Surrogate-model predictions

Crystal  Method  Remark  Ideal work of separation (W_sep) [J/m²]
Pm-3m YB6(111) on a P-3m1 Ba5Ta4O15(0001) substrate  ML-predicted r2SCAN+rVV10  this method failed a lab check: work of separation  0.93
P4/mmm NbRu(101) on I41/amd ZrSiO4(100)  ML-predicted r2SCAN+rVV10  this method failed a lab check: work of separation  1.51
P4/nmm InBi(001) on Pnma TiSi(110)  ML-predicted r2SCAN+rVV10  -  1.12
Cmcm InPO4(011) on a Fm-3m MgS(100) substrate  ML-predicted r2SCAN+rVV10  -  0.98
P-3m1 SrMg2Bi2(10-11) on a Pbcn AlTaO4(010) substrate  ML-predicted r2SCAN+rVV10  -  1.02
P-6m2 ZrTe(10-11) on P63/mmc BaAgSb(10-10)  ML-predicted r2SCAN+rVV10  this method failed a lab check: work of separation  1.04
P4/mmm MnPd(110) on Fm-3m Mg2Sn(111)  ML-predicted r2SCAN+rVV10  this method failed a lab check: work of separation  1.81
Fddd TiSi2(111) on a R-3m NaInS2(10-11) substrate  ML-predicted r2SCAN+rVV10  this method failed a lab check: work of separation  0.55
Fm-3m Rh(100) on a Pm-3m KZnF3(100) substrate  ML-predicted r2SCAN+rVV10  this method failed a lab check: work of separation  1.05
P-3m1 Ta2C(01-11) on a Fm-3m La(111) substrate  ML-predicted r2SCAN+rVV10  -  2.7
P-31m Ta2N(0001) on P63/mmc K3Sb(0001)  ML-predicted r2SCAN+rVV10  this method failed a lab check: work of separation  1.1
Pm-3m FeCo(110) on P6/mmm TaB2(0001)  ML-predicted r2SCAN+rVV10  -  5.35
F-43m GaSb(110) on I4/mmm Ba2SnO4(001)  ML-predicted r2SCAN+rVV10  -  0.34
Cmc21 MoP2(111) on Fm-3m Rb2PtCl6(110)  ML-predicted r2SCAN+rVV10  this method failed a lab check: work of separation  0.41
R-3c GaBO3(10-14) on a Cmc21 Si2N2O(010) substrate  ML-predicted r2SCAN+rVV10  -  1.2
Cmcm ZrSi(001) on an I222 Ag2BaSnS4(010) substrate  ML-predicted r2SCAN+rVV10  this method failed a lab check: work of separation  1.48
P42/mnm IrO2(100) on a F-43m ScPdSb(110) substrate  ML-predicted r2SCAN+rVV10  this method failed a lab check: work of separation  3.28
C2/m NbAs2(10-1) on a Fm-3m Pd(100) substrate  ML-predicted r2SCAN+rVV10  -  3.12
P63/mmc Cr2AlC(0001) on Fd-3m Ca2Nb2O7(110)  ML-predicted r2SCAN+rVV10  this method failed a lab check: work of separation  1.23
Pnma Ir2Si(100) on a P6/mmm YSi2(10-10) substrate  ML-predicted r2SCAN+rVV10  -  4.95
Fm-3m Co(100) on a Pnma IrSi(011) substrate  ML-predicted r2SCAN+rVV10  -  3.44
Fm-3m SrCl2(111) on a P21/c As2Se3(010) substrate  ML-predicted r2SCAN+rVV10  -  0.23
Fm-3m Au(111) on a P4/nmm BiOBr(001) substrate  ML-predicted r2SCAN+rVV10  this method failed a lab check: work of separation  0.38
P63/mmc TiSe(10-10) on a R-3c LaAlO3(01-12) substrate  ML-predicted r2SCAN+rVV10  this method failed a lab check: work of separation  0.97